Surrogate-model predictions

Q: What does ML-predicted r2SCAN+rVV10 give for a NbP(101)/PdGa(111) junction?
A: The ideal work of separation (W_sep) is 3 J/m2.

Q: What does ML-predicted r2SCAN+rVV10 give for a NdB3O6(10-1)/SrTiO3(110) junction?
A: The ideal work of separation (W_sep) is 1 J/m2.

Q: What does ML-predicted r2SCAN+rVV10 give for a Ta(110) coating on TiO2-terminated cubic perovskite-type BaTiO3(001) (remark: this method failed a lab check: a work of adhesion's change between two substrates)?
A: The separation work is 3.1 J/m2.

Q: What does ML-predicted r2SCAN+rVV10 give for a Cu(111)/LaPd3(111) junction?
A: The ideal work of separation (W_sep) is 2.8 J/m2.

Task: estimate the ML-predicted r2SCAN+rVV10 result for an As(0001)/RbLaO2(0001) junction (remark: this method failed a lab check: work of separation).
Answer: ideal work of separation (W_sep) 0.3 J/m2

Q: What does ML-predicted r2SCAN+rVV10 give for I4/mcm CoSn2(110) on P-3m1 PdTe2(0001)?
A: The ideal work of separation (W_sep) is 1.2 J/m2.

Q: What does ML-predicted r2SCAN+rVV10 give for a SnO2(101)/RbHoS2(10-14) junction?
A: The ideal work of separation (W_sep) is 0.9 J/m2.

Q: What does ML-predicted r2SCAN+rVV10 give for a Hf2Ge(112)/ThTe(111) junction?
A: The ideal work of separation (W_sep) is 3 J/m2.

Task: estimate the ML-predicted r2SCAN+rVV10 result for R-3 ZnPdF6(0001) on R-3m RbHoSe2(10-14).
Answer: ideal work of separation (W_sep) 1.4 J/m2

Task: estimate the ML-predicted r2SCAN+rVV10 result for P-3m1 HfTe2(0001) on Cmce Ga(100).
Answer: ideal work of separation (W_sep) 0.5 J/m2

Q: What does ML-predicted r2SCAN+rVV10 give for a Co(0001) coating on rock salt-type NaF(110) (remark: this method failed a lab check: a work of adhesion's change between two substrates)?
A: The separation work is 0.5 J/m2.

Task: estimate the ML-predicted r2SCAN+rVV10 result for a Zr5Te6(10-11)/MgGeAs2(001) junction (remark: this method failed a lab check: work of separation).
Answer: ideal work of separation (W_sep) 1 J/m2

Q: What does ML-predicted r2SCAN+rVV10 give for a Hf(10-11)/Sc2O2S(0001) junction (remark: this method failed a lab check: work of separation)?
A: The ideal work of separation (W_sep) is 2.1 J/m2.

Task: estimate the ML-predicted r2SCAN+rVV10 result for a NdCd(100)/CaH2(011) junction (remark: this method failed a lab check: work of separation).
Answer: ideal work of separation (W_sep) 1.3 J/m2

Q: What does ML-predicted r2SCAN+rVV10 give for an Os(0001)/Nb5Si3(100) junction?
A: The ideal work of separation (W_sep) is 5.1 J/m2.

Task: estimate the ML-predicted r2SCAN+rVV10 result for a MgV2O6(001)/K2Te(110) junction.
Answer: ideal work of separation (W_sep) 0.4 J/m2